1. MnCaGe3 (Cmcm): ML-r²SCAN interband ε2 (0.75 eV) 38.3
2. Sc2Fe2CoCuGe2C (P-3m1): ML-r²SCAN interband ε2 (0.75 eV) 40.1
3. Ca2HfPt4Ta3 (P-4m2, no. 115): ML-r²SCAN interband ε2 (0.75 eV) 38.2
4. SrHfCu4Y2 (P-6m2): ML-r²SCAN interband ε2 (0.75 eV) 46.5